Estimated by a model fitted to DFT

| Crystal | Symmetry | System | Method | Remark | Result |
|---|---|---|---|---|---|
| wurtzite GaN | P63mc | As on Ga's site next to interstitial Mn | surrogate HSE06 | shallow levels aren't counted | (+/2+) double donor level above the valence band 1.87 eV |
| GaAs (gallium(III) arsenide) | - | nearest-neighbor Ba_Ga–Se_As pair | ML-estimated HSE06 | - | binding energy of the complex for Ba_Ga[−] + Se_As[+] -> (Ba_Ga–Se_As)[0] (positive = bound) 0.71 eV |
| garnet Y3Al5O12 | - | interstitial Pd (Pd_i) diffusion, q = +1 | surrogate HSE06 | - | migration barrier 0.56 eV |
| 3C-silicon carbide | F-43m | nearest-neighbor Re_Si–Se_C pair | estimated HSE06 | - | binding energy of the complex for Re_Si[0] + Se_C[2+] -> (Re_Si–Se_C)[2+] (positive = bound) 0.62 eV |
| ZrO2 | P42/nmc | vanadium migration by the interstitial mechanism, tetragonal, charge +2 | surrogate r2SCAN | - | migration barrier 2.53 eV |
| ceria (CeO2) | Fm-3m | Al on Ce's site next to Sr on Ce's site | ML-estimated HSE06 | - | binding energy of the complex for neutral defects (positive = bound) 1.35 eV |
| rutile titania | - | interstitial Mo (Mo_i) diffusion, q = +2 | ML-estimated r2SCAN | - | migration barrier 1.65 eV |
| ZnO (zinc(II) oxide) | - | nearest-neighbor Ca_Zn–N_i pair | estimated HSE06 | - | binding energy of the complex for Ca_Zn[0] + N_i[−] -> (Ca_Zn–N_i)[−] (positive = bound) 0.3 eV |
| CuAu-I ordered InGaAs2 | P-4m2 | Li on Ga's site next to Y on In's site, an ordered alloy | estimated HSE06 | shallow levels aren't counted | (2−/−) double acceptor level above the valence band 0.25 eV |
| Si (silicon) | - | diffusion of Si-site As via Si vacancies, q = +2 | estimated r2SCAN | - | migration barrier 1.46 eV |
| CdTe (cadmium telluride) | - | nearest-neighbor Cl_i–Mn_i pair | ML-predicted HSE06 | shallow levels aren't counted | (0/+) donor level above the valence band 0.59 eV |
| HfO2 | Pca21 | Sc on Hf's site next to W on Hf's site | ML-HSE06 | shallow levels aren't counted | (0/+) donor level above the valence band 3.18 eV |